# Learned estimates of DFT results for materials that may not exist (not simulated directly)

Al3ZrSb2 (C2/m) by ML-r2SCAN meta-GGA -> optical reflectivity R at 550 nm 54.2 %